Estimated by a model fitted to DFT

Task: estimate the ML-r²SCAN+rVV10 result for Ru₂Si(001) on a Bi₂SiO₅(110) substrate (remark: this method failed a lab check: work of separation).
Answer: work of separation 1.7 J/m2

Q: What does ML-r²SCAN+rVV10 give for Zr₂Ni(101) on an Y₂C(0001) substrate?
A: The work of separation is 2.3 J/m2.

Q: What does ML-r²SCAN+rVV10 give for MgAu(110) on a CaSb₂O₆(112̄0) substrate (remark: this method failed a lab check: work of separation)?
A: The work of separation is 2.2 J/m2.

Task: estimate the ML-r²SCAN+rVV10 result for DyH₂(110) on a HfRu(110) substrate.
Answer: work of separation 2.2 J/m2

Task: estimate the ML-r²SCAN+rVV10 result for a film of Pb(001) on Sr-terminated SrSnO₃(010) (remark: this method failed a lab check: a work of adhesion's change between two substrates).
Answer: work of separation 0.5 J/m2

Task: estimate the ML-r²SCAN+rVV10 result for PtCoO₂(0001) on a Sr₃P₂O₈(011̄2) substrate (remark: this method failed a lab check: work of separation).
Answer: work of separation 1.6 J/m2

Task: estimate the ML-r²SCAN+rVV10 result for Pt₂Si(100) on a LaOF(001) substrate (remark: this method failed a lab check: work of separation).
Answer: work of separation 0.8 J/m2

Task: estimate the ML-r²SCAN+rVV10 result for Fm-3m TiN(100) on Pmmn Ag3Sn(100).
Answer: work of separation 1.1 J/m2

Q: What does ML-r²SCAN+rVV10 give for Pm-3m CsBr(100) on R3m RbIO3(11-20)?
A: The work of separation is 0.3 J/m2.

Task: estimate the ML-r²SCAN+rVV10 result for P63/mmc Mg(10-11) on Pnnm Pd2B(101).
Answer: work of separation 2.6 J/m2

Q: What does ML-r²SCAN+rVV10 give for P63/mmc Sm(0001) on P6422 TaSi2(10-10)?
A: The work of separation is 3.3 J/m2.

Task: estimate the ML-r²SCAN+rVV10 result for NbP(001) on a La₃TaO₇(100) substrate (remark: this method failed a lab check: work of separation).
Answer: work of separation 1.9 J/m2

Q: What does ML-r²SCAN+rVV10 give for InTe(100) on a V₂AlC(101̄0) substrate?
A: The work of separation is 1.1 J/m2.

Q: What does ML-r²SCAN+rVV10 give for Mo₂GaC(0001) on a Li(100) substrate?
A: The work of separation is 2.5 J/m2.

Q: What does ML-r²SCAN+rVV10 give for Hf₂Te(100) on a Nb₅N₆(101̄0) substrate?
A: The work of separation is 2.5 J/m2.

Task: estimate the ML-r²SCAN+rVV10 result for Tc(0001) on a ScTe(101̄1) substrate.
Answer: work of separation 3 J/m2